Surrogate-model predictions

Formula; Functional; Work of separation [J/m²]
Pm-3m KZnF3(100) on P-3m1 Sm2O2Se(01-11); ML-r2SCAN+rVV10; 1